{"formula": "melilite-type La2Be2GeO7", "xc": "ML-r²SCAN", "effective d33 along the optimum direction [pC/N]": 1}
{"formula": "rhombohedral Sc4Rh2AuIn", "sg": "R-3m, no. 166", "xc": "ML-r²SCAN", "absorptive part of the interband relative permittivity at 0.75 eV": 40}